Estimates for ideal, clean interfaces

## TbHg (110)/Sr2Sn (100) junction
ML-predicted r2SCAN+rVV10 results
remark: this method failed a lab check: work of separation
work of separation: 1.25 J/m²